rhombohedral Ca3Y3BeS8 (calcium yttrium beryllium sulfide) (R-3m)
functional: ML-r2SCAN+rVV10
CIELAB lightness L*: 41.0

rhombohedral FeTe2Pd (R-3m)
functional: ML-r2SCAN
CIELAB lightness L*: 80.0

tetragonal intermetallic ScIrGa2 (I4/mmm)
functional: ML-r2SCAN
CIELAB lightness L*: 79.7

monoclinic intermetallic Ti4Ir2Cu3 (C2/m)
functional: ML-r2SCAN
CIELAB lightness L*: 76.4

monoclinic Li6Ti6In4Ag3Sb2 (Cm)
functional: ML-r2SCAN
CIELAB lightness L*: 75.7

orthorhombic CoSn7AsIr16Pt7 (C222)
functional: ML-r2SCAN
CIELAB lightness L*: 80.4

hexagonal hafnium tin carbide (Hf2SnC) (P6_3/mmc)
functional: ML-r2SCAN
CIELAB lightness L*: 74.5

orthorhombic intermetallic CaScPdZn (Amm2)
functional: ML-r2SCAN
CIELAB lightness L*: 80.6

orthorhombic intermetallic Ba3SrIn (Pmma)
functional: ML-r2SCAN
CIELAB lightness L*: 76.6

tetragonal intermetallic La3CeMg2Au14 (P-4m2)
functional: ML-r2SCAN
CIELAB lightness L*: 79.4

tetragonal Mg3NbPt13W2Au (I4mm)
functional: ML-r2SCAN
CIELAB lightness L*: 82.6

cubic Sr2Ga3Bi2O11 (strontium gallium bismuth oxide) (Fm-3m)
functional: ML-r2SCAN
CIELAB lightness L*: 46.5

orthorhombic Li3Y2In2Pt4Au (Cmc2_1)
functional: ML-r2SCAN
CIELAB lightness L*: 78.6

monoclinic ordered SrSn5.25Ge1.75 (C2/m)
functional: ML-r2SCAN
CIELAB lightness L*: 82.1

rhombohedral intermetallic Ca2NiIr3 (R-3m)
functional: ML-r2SCAN
CIELAB lightness L*: 86.1

Ni3Te4Ge4 (Immm)
functional: ML-r2SCAN
CIELAB lightness L*: 82.9

monoclinic Ti4BiS5 (titanium bismuth sulfide) (P2_1/c)
functional: ML-r2SCAN
CIELAB lightness L*: 71.0

orthorhombic intermetallic WPd (Pmma)
functional: ML-r2SCAN
CIELAB lightness L*: 79.8

tetragonal intermetallic RhW3 (P4/mmm)
functional: ML-r2SCAN
CIELAB lightness L*: 81.6

Au4Ti3 (I-43d)
functional: ML-r2SCAN
CIELAB lightness L*: 77.3

monoclinic intermetallic Y3PdAl3 (C2/m)
functional: ML-r2SCAN
CIELAB lightness L*: 76.6

monoclinic intermetallic Mg5Ag5Ga2 (C2/m)
functional: ML-r2SCAN
CIELAB lightness L*: 89.8

Sr3InSn3 (C2/m)
functional: ML-r2SCAN
CIELAB lightness L*: 76.5

orthorhombic La4SnCSb (Cmcm)
functional: ML-r2SCAN
CIELAB lightness L*: 69.9

CaSrPt8B2 (P6/mmm)
functional: ML-r2SCAN
CIELAB lightness L*: 79.9

tetragonal TiFeCo2Ir2Sc2 (P-4m2)
functional: ML-r2SCAN
CIELAB lightness L*: 78.6

trigonal intermetallic Ca2BiIn3 (P31m)
functional: ML-r2SCAN
CIELAB lightness L*: 82.5

orthorhombic intermetallic Pd2PtNi3 (Cmmm)
functional: ML-r2SCAN
CIELAB lightness L*: 86.5

V4Mo3Li (P4/mmm)
functional: ML-r2SCAN
CIELAB lightness L*: 81.4

orthorhombic InNi12Bi4C3 (indium nickel bismuth carbide) (Amm2)
functional: ML-r2SCAN+rVV10
CIELAB lightness L*: 77.7

orthorhombic intermetallic BaLaNi10 (Pmmm)
functional: ML-r2SCAN
CIELAB lightness L*: 81.7

tetragonal Zr5CoSb2 (zirconium cobalt antimonide) (I4/mcm)
functional: ML-r2SCAN
CIELAB lightness L*: 74.1